Estimates, from a fitted model

Columns: ML-estimated elastic constant C44 [GPa]; ML-estimated Young's modulus [gigapascals]; ML-estimated formation enthalpy [eV atom⁻¹]; ML-estimated average volume per atom [Å^3]; ML-estimated isotropic shear modulus [gigapascals]
Y3ZrCo2: 18.6, 58, -0.20, 22.8, 21.4
MnGaCu2: 88, 114, -0.12, 13.18, 42.7
MnTm: 39.1, 85, -0.07, 21.3, 34.1
NbAlCo: 105, 222, -0.43, 14.33, 83
Nd2(SiO3)3: 45.0, 119, -3.47, 13.14, 47.6
cubic Ba0.8Sr0.2O [Fm-3m, no. 225]: 36.7, 100, -2.89, 20.3, 38.7
TiTe12: 15.1, 39.6, -0.15, 32.3, 15.1
VBi: 43.1, 94, -0.03, 21.4, 38.1
TiVGdSi: 52, 125, -0.55, 18.82, 49.5
Ni2O: 59, 148, -0.62, 10.00, 56
Na2Tl2PtF8: 12.5, 35.3, -2.11, 15.90, 13.7
RbAsO3: 14.0, 37.4, -1.78, 17.48, 14.7
Ba5FO12P3: 34.9, 84, -3.33, 16.16, 33.4
cubic Ti0.24Pt0.76 [Im-3m, no. 229]: 145, 318, -0.82, 14.77, 123
Ni2TiO4: 81, 198, -2.13, 10.27, 75
Ta0.14W0.86: 143, 383, -0.07, 16.07, 151